Within ML-r2SCAN meta-GGA, monoclinic Y2Lu4MgBSe3O10 (P21/c) is found to have a Young's modulus of 141 GPa.